We used a machine-learned model to estimate what the named method would give for every value below; these are not calculations or measurements. Some random noise has been added.

At the estimated r2SCAN level, the segregation energy (minimum dopant energy over interface sites minus its energy within the semiconductor) for an interstitial Sc atom at an interface site in the La/Si(111) stack (remark: an idealized interface) is -2.09 eV.
Result for B occupying one Ge site at the VNi3/Ge(110) interface (remark: an idealized interface), estimated r2SCAN level, segregation energy per dopant atom: -0.74 eV.
[estimated r2SCAN] The segregation energy (dopant energy at the best interface site minus that inside the semiconductor) for Se substituting for Si at the Si(110) face beneath a layer of Cu (remark: an idealized interface) is -1.9 eV.
As for substitutional Be at the boundary between Ge(110) and a film of NbIr3 (remark: an idealized interface), the solute segregation energy (energy with the dopant at its preferred interface site less that with it in the semiconductor) with estimated r2SCAN comes out at about -1.5 eV.
The segregation energy per atom (most stable interface position minus a position inside the semiconductor) obtained with estimated r2SCAN for one S atom in place of a host Si atom at the Si(001) face beneath a layer of Hf3Si2 (remark: an idealized interface) is -3.0 eV.
Applied to S at a site normally held by Ge at the Ge(001) face beneath a layer of amorphous Lu2O3 (remark: an idealized interface; a learned potential made the glass), estimated r2SCAN gives the dopant segregation energy (positive if the dopant prefers the semiconductor interior to every interface site) as about -0.4 eV.
If you need the segregation energy (negative when the best interface site is more stable than a site inside the semiconductor) for the S_i defect at the boundary between Si(001) and a film of V3Ge (remark: an idealized interface), estimated r2SCAN gives about -0.2 eV.
At the estimated r2SCAN level, the best-site segregation energy for the Cu interstitial at the Si(001) face beneath a layer of amorphous Si0.9Ge0.1O2 (remark: an idealized interface; a learned potential made the glass) is -0.9 eV.
Checked the estimated r2SCAN best-site segregation energy (interface minus semiconductor interior) for one Cu atom in an interstitial position placed at the Pt (fcc)-on-Si(111) interface (remark: an idealized interface) and got -1.8 eV.
With the estimated r2SCAN functional, the solute segregation energy (energy with the dopant at its preferred interface site less that with it in the semiconductor) for substitutional Te at the junction of NiGa and Si(111) (remark: an idealized interface) works out to -1.6 eV.
This section concerns an extra Fe atom between lattice sites at the Si(001) face beneath a layer of YGa2 (remark: an idealized interface), whose interface segregation energy in estimated r2SCAN is -2.3 eV.
Checked the estimated r2SCAN segregation energy (negative when the best interface site is more stable than a site inside the semiconductor) for one Ru atom in an interstitial position at the amorphous Zr0.6Tm0.4O1.54N0.17/Si(001) interface (remark: an idealized interface; a learned potential made the glass) and got -1.4 eV.
For one Zn atom in an interstitial position at an interface site in the ZrGe2/Ge(001) stack (remark: an idealized interface), estimated r2SCAN gives the segregation energy (energy change on moving the dopant from inside the semiconductor to its most stable interface site) as about -1.8 eV.
